Rough figures, taken from calculations and perturbed at random.

With exchange and correlation described by approximate r2SCAN, the ΔE relative to the closest pair (lowest found, q = -2, d = 4.56 Å) for the Ag–Li complex (AgZn–LiZn) in wurtzite zinc monoxide (#186) is about -0.3 eV.
If approximate r²SCAN+rVV10 with HSE06 band edges is used for monolayer MoSe2 stacked on monolayer InSe, the resulting conduction band discontinuity ΔEc (positive if higher in MoSe2) is about 0.34 eV.
Property: binding energy (> 0 is attractive) for Li_Al^{0} + V_N^{2+} ⇌ (Li_Al–V_N)^{2+}; system: the Li–vacancy complex (LiAl–VN) in wurtzite aluminium nitride; approximate PBE0 value: 3.27 eV.
For the (+/2+) thermodynamic transition level below the conduction band edge for a gallium–phosphorus divacancy (VGa–VP) in zinc-blende gallium monophosphide, the approximate HSE06 value is about 2.0 eV.
For the segregation energy E_seg from the bulk for the Sb-doped Si0.5Ge0.5/a-Ti0.62(Si,Ge)0.38 contact (dopant replacing Si in plane 1, site 4, coordination 2 Ti + 3 Ge, sample 1), the approximate r²SCAN (VASP, relaxed, spin orbit: False) value is about -1.31 eV.
The short answer is that the approximate HSE06 binding energy (> 0 is attractive) for neutral pair from neutral constituents for Be on Ga's site next to interstitial H in zinc-blende GaSb (F-43m) is 1.05 eV.
Next is the Al–O complex (AlGa–ON) in wurtzite gallium mononitride (#186), where approximate r2SCAN puts the ΔE relative to the closest pair (lowest found, q = +1, d = 3.23 Å) at 0.00 eV.
For a system consisting of the Ga–Li complex (GaZn–LiZn) in zincite (zinc monoxide) (remark: a level of Li_Zn(0) may be missing; Li_Zn probably holds its hole too weakly here), the approximate HSE06 binding energy (> 0 is attractive) for neutral pair from neutral constituents is about 2.23 eV.
[approximate r²SCAN+rVV10 with HSE06 band edges] The conduction band discontinuity ΔEc (positive if higher in Bi2S3) for Pnma Bi2S3 (100) on a P31c Si3N4 (10-10) substrate is -4.36 eV.
What does approximate r2SCAN give for the 3D migration energy Em (upper bound) of diffusion of the S_O-V_O complex in trigonal silicon(IV) oxide (SiO2) (#154, α-quartz, q = 0) (remark: At the highest saddle the closed shell isn't the lowest electronic state)? about 5.20 eV.
The approximate r2SCAN data give the valence band discontinuity ΔEv (positive if higher in Al0.25Ga0.75N) for the interface of Al0.25Ga0.75N on GaN(0001) as -0.15 eV.
Note on a TiIr3/3C-SiC (110) Schottky contact (remark: this method failed its lab check): electron barrier height with approximate r²SCAN with HSE06 band edges is about 0.4 eV.
The approximate r2SCAN functional places the vacancy formation energy (Evf) for diffusion of the W_Ni-V_Ni complex in cubic nickel (Ni) (#225, fcc) at about 1.38 eV.
The approximate r²SCAN+rVV10 with HSE06 band edges valence band discontinuity ΔEv (positive if higher in MgNb2O6) for Pbcn MgNb2O6(100) on P63/mmc MoSe2(0001) is about -1.0 eV.
Evaluating the binding energy (> 0 is attractive) for Ti_Al^{-} + Zn_Al^{-} ⇌ (Ti_Al–Zn_Al)^{2-} for the Ti–Zn complex (TiAl–ZnAl) in alpha-aluminum(III) oxide (#167) with approximate r2SCAN gives -0.4 eV.
We report the approximate HSE06 binding energy (> 0 is attractive) for neutral pair from neutral constituents for the As–C complex (AsGa–CAs) in cubic gallium monoarsenide as about 1.25 eV.
Note that the approximate r2SCAN ΔE_seg (In0.5Ga0.5P bulk → interface) for substitutional N on the P site at the In0.5Al0.5P/In0.5Ga0.5P(001) interface (0.78×10¹⁴/cm²) is -0.60 eV.
